Machine-learning estimates, not calculations

crystal	space group	case	functional	migration barrier [eV]
BN	F-43m	Pd migration by the interstitial mechanism, zinc-blende, charge +2	ML-predicted DFT-HSE06	1.96
orthorhombic disilicon dinitride oxide	-	migration of the Cu interstitial, q=+2	ML-estimated DFT-r2SCAN	0.51